These calculated values have been blurred a little, so none is exact.

The conduction band offset of Al<sub>0.0625</sub>Ga<sub>0.9375</sub>As with respect to AlP obtained with approximate HSE06 + SOC for the AlP–Al<sub>0.0625</sub>Ga<sub>0.9375</sub>As heterointerface (substrate: AlP(001)) is about 0.71 eV.
The approximate HSE06 + SOC conduction band offset of In<sub>0.125</sub>Al<sub>0.125</sub>Ga<sub>0.75</sub>P with respect to GaP for GaP/In0.125Al0.125Ga0.75P on GaP(001) is about -0.1 eV.
At the approximate HSE06 + SOC level, the conduction band offset of Al<sub>0.75</sub>Ga<sub>0.25</sub>N with respect to GaN for the GaN–Al<sub>0.75</sub>Ga<sub>0.25</sub>N heterointerface (substrate: GaN(0001)) is 1.1 eV.
Q: What is the approximate HSE06 + SOC conduction band offset of Si<sub>0.34375</sub>Ge<sub>0.65625</sub> with respect to Ge for Ge/Si0.34375Ge0.65625 on Ge(110)? A: about -0.2 eV.
As for In0.8125Ga0.1875P/In0.875Ga0.125As0.375P0.625 on InP(001), the conduction band offset of In<sub>0.875</sub>Ga<sub>0.125</sub>As<sub>0.375</sub>P<sub>0.625</sub> with respect to In<sub>0.8125</sub>Ga<sub>0.1875</sub>P with approximate HSE06 + SOC comes out at about -0.17 eV.
Q: What is the approximate HSE06 + SOC conduction band offset of In<sub>0.1875</sub>Ga<sub>0.8125</sub>As<sub>0.875</sub>Sb<sub>0.125</sub> with respect to In<sub>0.1875</sub>Ga<sub>0.8125</sub>As for In0.1875Ga0.8125As/In0.1875Ga0.8125As0.875Sb0.125 on In0.1875Ga0.8125As(001)? A: -0.1 eV.
What does approximate HSE06 + SOC give for the conduction band offset of In<sub>0.1875</sub>Ga<sub>0.8125</sub>P with respect to Al<sub>0.5</sub>Ga<sub>0.5</sub>P of Al0.5Ga0.5P/In0.1875Ga0.8125P on Al0.375Ga0.625P(001)? 0.45 eV.
The entry for Ba0.5Pb0.5ZrO3/Ba0.5Sr0.5Hf0.75Sn0.25O3 on Ba0.5Sr0.5Hf0.75Sn0.25O3(001) (remark: this method failed a lab check: barrier for electrons) records the approximate dielectric-dependent hybrid + SOC conduction band offset of Ba<sub>0.5</sub>Sr<sub>0.5</sub>Hf<sub>0.75</sub>Sn<sub>0.25</sub>O<sub>3</sub> with respect to Ba<sub>0.5</sub>Pb<sub>0.5</sub>ZrO<sub>3</sub> as about 1.08 eV.
The table lists the approximate dielectric-dependent hybrid + SOC conduction band offset of K<sub>0.5</sub>Na<sub>0.5</sub>TaO<sub>3</sub> with respect to KNbO<sub>3</sub> for the KNbO<sub>3</sub>–K<sub>0.5</sub>Na<sub>0.5</sub>TaO<sub>3</sub> heterointerface (substrate: BaHf<sub>0.25</sub>Ti<sub>0.75</sub>O<sub>3</sub>(001)) (remark: this method failed a lab check: barrier for electrons) as about 0.63 eV.
The short answer is that the approximate HSE06 + SOC conduction band offset of AlSb with respect to InAs for InAs/AlSb on InAs(001) is about 1.40 eV.
If you need the conduction band offset of β-Al<sub>1.5</sub>In<sub>0.5</sub>O<sub>3</sub> with respect to β-AlIn<sub>0.25</sub>Ga<sub>0.75</sub>O<sub>3</sub> for β-AlIn0.25Ga0.75O3/β-Al1.5In0.5O3 on β-Ga2O3(001), approximate dielectric-dependent hybrid + SOC gives 0.2 eV.
The approximate HSE06 + SOC functional places the conduction band offset of Al<sub>0.9375</sub>Ga<sub>0.0625</sub>As with respect to In<sub>0.4375</sub>Al<sub>0.5625</sub>P for In0.4375Al0.5625P/Al0.9375Ga0.0625As on AlAs0.5625P0.4375(110) at 0.03 eV.
We consider the GaAs<sub>0.3125</sub>P<sub>0.6875</sub>–Al<sub>0.25</sub>Ga<sub>0.75</sub>P heterointerface (substrate: Al<sub>0.25</sub>Ga<sub>0.75</sub>P(001)), for which the approximate HSE06 + SOC conduction band offset of Al<sub>0.25</sub>Ga<sub>0.75</sub>P with respect to GaAs<sub>0.3125</sub>P<sub>0.6875</sub> is -0.17 eV.
In the case of the Cd<sub>0.9375</sub>Mg<sub>0.0625</sub>S<sub>0.1875</sub>Se<sub>0.6875</sub>Te<sub>0.125</sub>–CdSe heterointerface (substrate: GaSb(001)), the conduction band offset of CdSe with respect to Cd<sub>0.9375</sub>Mg<sub>0.0625</sub>S<sub>0.1875</sub>Se<sub>0.6875</sub>Te<sub>0.125</sub> from approximate HSE06 + SOC is -0.15 eV.
With approximate HSE06 + SOC, the conduction band offset of In<sub>0.4375</sub>Ga<sub>0.5625</sub>Sb with respect to GaSb for GaSb/In0.4375Ga0.5625Sb on Al0.5Ga0.5Sb(001) is about -0.02 eV.
In the approximate HSE06 + SOC description of the InP–In<sub>0.625</sub>Ga<sub>0.375</sub>As<sub>0.8125</sub>P<sub>0.1875</sub> heterointerface (substrate: AlAs<sub>0.5</sub>Sb<sub>0.5</sub>(001)), the conduction band offset of In<sub>0.625</sub>Ga<sub>0.375</sub>As<sub>0.8125</sub>P<sub>0.1875</sub> with respect to InP is -0.24 eV.
This section concerns In0.375Ga0.625P/In0.125Ga0.875As0.4375P0.5625 on In0.375Ga0.625P(001), whose conduction band offset of In<sub>0.125</sub>Ga<sub>0.875</sub>As<sub>0.4375</sub>P<sub>0.5625</sub> with respect to In<sub>0.375</sub>Ga<sub>0.625</sub>P in approximate HSE06 + SOC is -0.6 eV.
What does approximate HSE06 + SOC give for the conduction band offset of Si<sub>0.75</sub>Ge<sub>0.25</sub> with respect to Si<sub>0.96875</sub>Ge<sub>0.03125</sub> of the Si<sub>0.96875</sub>Ge<sub>0.03125</sub>–Si<sub>0.75</sub>Ge<sub>0.25</sub> heterointerface (substrate: Si<sub>0.25</sub>Ge<sub>0.75</sub>(001))? 0.17 eV.
